Provenance: each value below was estimated by a machine-learned model emulating the named method, and none was calculated or measured. Some random noise has been added.

The ML-HSE06 defect-pair binding energy (all species neutral, positive for attraction) for the Pt interstitial paired with Cu occupying one Si site at nearest-neighbour distance in SiGe, ordered as zinc blende (the real alloy is random) is 1.9 eV.
Within the ML-HSE06 approximation, the pair binding energy for Bi on the Si sublattice in the first coordination shell of Pt on the Si sublattice in SiGe, ordered as zinc blende (the real alloy is random) (remark: all defects neutral) takes the value about 1.1 eV.
ML-HSE06 puts the binding energy (energy released when two neutral defects form a neutral pair) for the 1NN complex of the Al_Si substitutional defect with the Br-on-Ge substitution in SiGe, ordered as zinc blende (the real alloy is random) at 2.2 eV.
Evaluating the binding energy (cost of moving the two defects far apart, all species neutral) for substitutional Fe on the Si site and Sn occupying one Ge site side by side in SiGe, ordered as zinc blende (the real alloy is random) with ML-HSE06 gives 0.15 eV.
The ML-HSE06 functional places the pair binding energy (energy of the isolated neutral defects minus that of the neutral pair) for substitutional Sn on the Ge site directly beside a single Nb interstitial in Ge at 0.3 eV.
The entry for the defect in Ge made by adding an extra Ag atom between lattice sites to the dopant-decorated vacancy Sn3V (remark: all defects neutral) records the ML-HSE06 binding energy of the added interstitial as about 2.4 eV.
Density functional theory with ML-HSE06 puts the complex binding energy (sum of the two neutral formation energies minus that of the neutral pair) for the nearest-neighbour configuration of the B-on-Ge substitution and the Ni-on-Si substitution in SiGe at about -0.19 eV.
Based on ML-HSE06, the trapping energy (energy released when the neutral cluster binds one more neutral interstitial) for the Nb interstitial added to the B3V cluster in germanium is estimated at about 4.8 eV.
ML-HSE06 puts the pairwise binding energy for a single Cr atom replacing Si and the Y-on-Si substitution on neighbouring sites in silicon (remark: all defects neutral) at 2.4 eV.
We report the ML-HSE06 total binding energy (neutral cluster relative to all its separate neutral parts, positive if bound) for the vacancy-dopant cluster Be4V in Si (Fd-3m) as 6.19 eV.
